Estimates, from a fitted model

compound | ML-estimated Debye characteristic temperature [K]
LaFe3.2As12Ru0.8 410
Co0.774Ni0.086Te 240
LiGa0.4B1.57 660
La(SiRh)2 360
Rb0.95Fe1.7484Ba0.1116O2 300
Sr2FeIrO6 380
Co2.9Ni0.1Sn2S2 340
SrB2Pd2 (Cc, monoclinic) 320
Ba2Cu2Zn(SeO)2 250
CaCu6As2Ru4O20 480
SrCo 160
CaAl2Ni5 410
La0.06Sr0.94B6 800
Fe0.96Ga0.04 450
ErAs2 280
Nb3Rh0.74Co0.26 390
Ce2V3Ge5 320
Sr0.08Ca0.92N6 390
Hf0.95Sc0.05V2Ga4 420
Nb7Mn6 420
V0.2Pt0.8Te2 190
LuTe2Pd5 190
ErCu4Pt 290
LuPd4B 280
TaGePd2 (I4/mmm, tetragonal) 190
Nb0.57Ta0.43 250
Ga4Re5Bi5 210
Zr5SnSb3 (P63/mcm, hexagonal) 290
GeSb 220
TlNiF4 250
MgH8C2Se2N2O4 260
Ti4Ir2Se 330